According to ML-r2SCAN meta-GGA, amorphous B0.63Si0.25Zn0.12O1.565 (remark: a learned potential made the glass) has a static dielectric constant ε0 of 4.32.
At the ML-r2SCAN meta-GGA level, amorphous Zn0.43Al0.3Sn0.18Ga0.09O1.375 (remark: a learned potential made the glass) shows a static dielectric constant ε0 of 11.9.
At the ML-r2SCAN meta-GGA level, amorphous Al28H56Mg16 (ρ = 2.255 g/cm³) (remark: a learned potential made the glass) shows a static dielectric constant ε0 of 12.2.
At the ML-r2SCAN meta-GGA level, amorphous Hf0.9Si0.06La0.04O1.98 (remark: a learned potential made the glass) shows a static dielectric constant ε0 of 18.3.
At the ML-r2SCAN meta-GGA level, amorphous Hf0.68Zr0.26Ta0.06O2.03 (remark: a learned potential made the glass) shows a static dielectric constant ε0 of 20.6.
At the ML-r2SCAN meta-GGA level, amorphous Al0.55B0.28Mg0.17O1.415 (remark: a learned potential made the glass) shows a static dielectric constant ε0 of 7.22.
At the ML-r2SCAN meta-GGA level, amorphous Mo61Si39 oxynitride with 10% N (remark: a learned potential made the glass) shows a static dielectric constant ε0 of 9.1.
According to ML-r2SCAN meta-GGA, amorphous Zr68P24N8 at 2.428 g/cm³ (remark: a learned potential made the glass) has a static dielectric constant ε0 of 17.9.
According to ML-r2SCAN meta-GGA, amorphous H84Al16 oxide (remark: a learned potential made the glass) has a static dielectric constant ε0 of 5.63.
According to ML-r2SCAN meta-GGA, amorphous Hf0.8Al0.2OxNy (N/(N+O) = 0.6) (remark: a learned potential made the glass) has a static dielectric constant ε0 of 22.8.
At the ML-r2SCAN meta-GGA level, amorphous La0.71Hf0.22Si0.07O1.645 (remark: a learned potential made the glass) shows a static dielectric constant ε0 of 23.3.
According to ML-r2SCAN meta-GGA, amorphous Zn0.44Sn0.35Si0.14Ge0.07O1.56 (remark: a learned potential made the glass) has a static dielectric constant ε0 of 12.2.